Estimates from a network trained on simulations for possibly hypothetical materials (not calculations).

When Al0.625Ga0.375As/Al0.375Ga0.625As on Ge(110) is calculated with ML-HSE06 + SOC (remark: this method failed a lab check), the electron barrier from the first layer into the second layer is 0.00 eV.

We ran ML-HSE06 + SOC on the Hg0.5625Zn0.125Mg0.3125Se0.625Te0.375/InAlAs (In content 68.75%) heterojunction on a (001) GaSb substrate (remark: this method failed a lab check) and found that its electron barrier from the first layer into the second layer is 0.19 eV.

When GaAs0.875P0.125/Al0.625Ga0.375As0.75Sb0.25 on In0.0625Al0.9375P(001) is calculated with ML-HSE06 + SOC (remark: this method failed a lab check), the electron barrier from the first layer into the second layer is -0.31 eV.

When the InAlP (In content 50%)/Ge heterojunction on a (110) Si substrate is calculated with ML-HSE06 + SOC (remark: this method failed a lab check), the electron barrier from the first layer into the second layer is 0.09 eV.

We ran ML-HSE06 + SOC on the AlSb/AlSb heterojunction on a (001) AlSb substrate (remark: this method failed a lab check) and found that its electron barrier from the first layer into the second layer is 0.00 eV.

When In0.375Ga0.625As0.875Sb0.125/In0.75Al0.25As0.875Sb0.125 on GaP(001) is calculated with ML-HSE06 + SOC (remark: this method failed a lab check), the electron barrier from the first layer into the second layer is -0.16 eV.

We ran ML-HSE06 + SOC on the InP/In0.6875Al0.3125As0.75Sb0.25 heterojunction on a (001) In0.625Al0.375As substrate (remark: this method failed a lab check) and found that its electron barrier from the first layer into the second layer is 0.02 eV.

When the Ge/SiGe (Ge content 6.25%) heterojunction on a (110) Ge substrate is calculated with ML-HSE06 + SOC (remark: this method failed a lab check), the electron barrier from the first layer into the second layer is -0.42 eV.

When In0.25Ga0.75Sb/In0.75Ga0.25As on In0.25Al0.75As(001) is calculated with ML-HSE06 + SOC (remark: this method failed a lab check), the electron barrier from the first layer into the second layer is -0.70 eV.

When In0.125Al0.875P/Hg0.1875Zn0.8125S0.5Se0.5 on AlAs(001) is calculated with ML-HSE06 + SOC (remark: this method failed a lab check), the electron barrier from the first layer into the second layer is -0.18 eV.

When Al0.8125Ga0.1875Sb/AlAs0.25Sb0.75 on InAs(001) is calculated with ML-HSE06 + SOC (remark: this method failed a lab check), the electron barrier from the first layer into the second layer is -0.14 eV.

When the InGaAs (In content 12.5%)/ZnMgS (Zn content 12.5%) heterojunction on a (001) In0.4375Ga0.5625As substrate is calculated with ML-HSE06 + SOC (remark: this method failed a lab check), the electron barrier from the first layer into the second layer is 0.88 eV.

We ran ML-HSE06 + SOC on the AlAsSb (Sb content 37.5%)/InAlAs (In content 68.75%) heterojunction on a (110) InAs substrate (remark: this method failed a lab check) and found that its electron barrier from the first layer into the second layer is -0.75 eV.

We ran ML-HSE06 + SOC on the InAlSb (In content 87.5%)/In0.8125Al0.1875As0.75Sb0.25 heterojunction on a (001) InAs substrate (remark: this method failed a lab check) and found that its electron barrier from the first layer into the second layer is -0.60 eV.

We ran ML-HSE06 + SOC on the GaP/InGaAs (In content 50%) heterojunction on a (001) GaP substrate (remark: this method failed a lab check) and found that its electron barrier from the first layer into the second layer is -0.54 eV.

When the InGaAs (In content 6.25%)/GaAs heterojunction on a (001) GaAs0.9375P0.0625 substrate is calculated with ML-HSE06 + SOC (remark: this method failed a lab check), the electron barrier from the first layer into the second layer is 0.09 eV.

When the GaSb/GaAs heterojunction on a (001) GaAs substrate is calculated with ML-HSE06 + SOC (remark: this method failed a lab check), the electron barrier from the first layer into the second layer is -0.17 eV.

When the In0.125Al0.375Ga0.5N/AlGaN (Al content 31.25%) heterojunction on a (10−10) Al0.5Ga0.5N substrate is calculated with ML-HSE06 + SOC (remark: this method failed a lab check), the electron barrier from the first layer into the second layer is 0.32 eV.

We ran ML-HSE06 + SOC on the In0.25Ga0.75As0.3125P0.6875/AlSb heterojunction on a (001) GaP substrate (remark: this method failed a lab check) and found that its electron barrier from the first layer into the second layer is -0.56 eV.

When the GaAsP (P content 25%)/AlGaP (Al content 25%) heterojunction on a (001) Al0.3125Ga0.6875As substrate is calculated with ML-HSE06 + SOC (remark: this method failed a lab check), the electron barrier from the first layer into the second layer is -0.17 eV.

We ran ML-HSE06 + SOC on Al0.3125Ga0.6875P0.6875Sb0.3125/Hg0.4375Zn0.5625S0.4375Se0.5625 on GaAs(110) (remark: this method failed a lab check) and found that its electron barrier from the first layer into the second layer is -0.95 eV.

When GaAs0.9375Sb0.0625/AlAs on Ge0.875Sn0.125(110) is calculated with ML-HSE06 + SOC (remark: this method failed a lab check), the electron barrier from the first layer into the second layer is 0.46 eV.

We ran ML-HSE06 + SOC on the InAs/In0.25Ga0.75As0.8125Sb0.1875 heterojunction on a (110) GaAs0.4375Sb0.5625 substrate (remark: this method failed a lab check) and found that its electron barrier from the first layer into the second layer is 0.14 eV.

We ran ML-HSE06 + SOC on the Hg0.625Zn0.375S0.8125Te0.1875/Zn0.0625Cd0.5Mg0.4375S heterojunction on a (001) Zn0.75Cd0.25Se substrate (remark: this method failed a lab check) and found that its electron barrier from the first layer into the second layer is 1.05 eV.